Machine-learning estimates, not calculations

{"formula": "Hf0.5Zr0.5O2 in hafnia's polar orthorhombic form, with Hf and Zr in alternate (001) planes", "case": "B_Zr-Ti_Zr pair", "xc": "ML-HSE06", "remark": "shallow levels aren't counted", "(-3/-4) level measured from the valence band maximum [eV]": 5.54}
{"formula": "alpha-Al2O3", "case": "nearest-neighbor pair of carbon substituting for oxygen and arsenic at an aluminum site", "xc": "ML-estimated HSE06", "remark": "shallow levels aren't counted", "transition level above valence band (-1/-2) [eV]": 5.36}
{"formula": "4H-SiC", "sg": "P63mc", "case": "P on C's site next to a vacancy of C", "xc": "ML-predicted HSE06", "remark": "shallow levels aren't counted", "transition level above valence band (+3/+1) [eV]": 1.09}
{"formula": "wurtzite GaN", "sg": "P63mc", "case": "Nb_Ga-Te_N complex", "xc": "ML-predicted HSE06", "remark": "shallow levels aren't counted", "+2/+1 level, VBM-referenced [eV]": 1.93}
{"formula": "monoclinic HfO2", "case": "Na in place of one Hf atom paired with substitutional Ti on the Hf sublattice", "xc": "estimated HSE06", "remark": "shallow levels aren't counted", "transition level for -3/-4 relative to the VBM [eV]": 4.68}
{"formula": "beta-Ga2O3", "sg": "C2/m", "case": "nearest-neighbor pair of Cl substituting for O and C in place of one Ga atom", "xc": "ML-HSE06", "remark": "shallow levels aren't counted", "thermodynamic +3/+2 level above the valence band [eV]": 0.09}